{"compound": "orthorhombic Na2W2O7", "space_group": "No. 64", "method": "ML-r2SCAN", "estimated ∂E_g/∂(ln V) [eV]": -0.10}
{"compound": "monoclinic BaGa2TeO6", "space_group": "No. 15", "method": "ML-r2SCAN", "polaronic binding energy of a conduction electron [meV]": 269}
{"compound": "monoclinic BiNb2SbO8", "space_group": "No. 4", "method": "ML-r2SCAN", "mean sound velocity v_m [km s⁻¹]": 2.92}
{"compound": "monoclinic W2Ta5", "space_group": "No. 12", "method": "ML-r2SCAN", "cohesive energy E_c including the spin-orbit interaction [eV/atom]": 7.61}
{"compound": "monoclinic Pm47Dy16Mg", "space_group": "No. 8", "method": "ML-r2SCAN", "absorptive part of the interband relative permittivity at 1 eV": 40.4}
{"compound": "monoclinic KSH", "space_group": "No. 11", "method": "ML-r2SCAN+rVV10 and r2SCAN", "effective LO phonon energy ħω_LO [meV]": 27.0}
{"compound": "monoclinic Ba8MgAu2", "space_group": "No. 12", "method": "ML-r2SCAN", "elastic stiffness C33 [GPa]": 22}
{"compound": "tetragonal Ge3NiAl4", "space_group": "No. 123", "method": "ML-r2SCAN", "saturation magnetization [T]": 0.018}
{"compound": "fcc Al(110) on a tetragonal Hf2Si(211) substrate, lattice match 4", "method": "ML-r2SCAN+rVV10", "shortest distance across the interface [Å]": 2.46}
{"compound": "SF6", "space_group": "Pnma", "method": "ML-r2SCAN+rVV10", "spacing of the two lowest CBs [eV]": 0.49}
{"compound": "Hf4TiC5", "space_group": "I4/m", "method": "ML-r2SCAN", "Debye characteristic temperature [K]": 593}
{"compound": "orthorhombic YTa2NbB4", "space_group": "No. 25", "method": "ML-r2SCAN", "maximum plasma frequency [eV]": 4.69}